Estimated by a model fitted to DFT

Pm-3m TiRe(111) on I4/mmm Bi2O2Se(101) by surrogate r2SCAN+rVV10 (remark: this method failed a lab check: work of separation) -> work of separation 3.06 J/m²
Ru (0001)/Ni2Si (210) stack by surrogate r2SCAN+rVV10 (remark: this method has passed no lab check, and failed one on pairs that react) -> work of separation 4.52 J/m²